Learned estimates of DFT results for real and hypothetical materials (not calculations).

formula  space group  method  predicted smallest direct band-gap energy Eg,dir [eV]
Zn₂KF₅  C2/c, #15  ML-r2SCAN  4.87
TiInZnO₃S  Imm2, #44  ML-r2SCAN+rVV10  0.80
Li₈HfSiPb₂O₁₂  P1̄, #2  ML-HSE06  3.54
NbCsS₄  P1, #1  ML-HSE06  2.11
AgAsO₄H₂  P2₁/c, #14  ML-HSE06  3.14
Si₈H₁₀FBr₃O₅  P2₁, #4  ML-r2SCAN+rVV10  4.16
ScCrO4F  P4/n  ML-r2SCAN+rVV10  2.50
Pb₂VSrRbO₈  Pba2, #32  ML-r2SCAN+U  1.53